Estimates for ideal, clean interfaces

| Formula | Functional | Remark | Work of separation W_sep [J m-2] |
|---|---|---|---|
| cubic Nb3Sn (100)/cubic Cu3VS4 (110) | ML-r²SCAN+rVV10 | this method failed a lab check: work of separation | 2.2 |
| Fm-3m ScAs(100) on Fd-3m MgSc2S4(100) | ML-r²SCAN+rVV10 | this method failed a lab check: work of separation | 0.8 |
| cubic Fe3O4 (100)/hexagonal WC (10-10) | ML-r²SCAN+rVV10 | - | 3.1 |
| cubic LaPd3 (111)/orthorhombic BiTi8O7 (010) | ML-r²SCAN+rVV10 | - | 2 |
| C2/m Gd3BiO3(100) on I4/mmm Sr2ZnN2(001) | ML-r²SCAN+rVV10 | - | 1 |
| rhombohedral KErS2 (10-14)/cubic SiGe (110) | ML-r²SCAN+rVV10 | - | 0.8 |
| I4/mmm WSi2(001) on P213 RuSi(110) | ML-r²SCAN+rVV10 | this method failed a lab check: work of separation | 3.8 |
| cubic LaZn (110)/cubic Au (110) | ML-r²SCAN+rVV10 | - | 3.1 |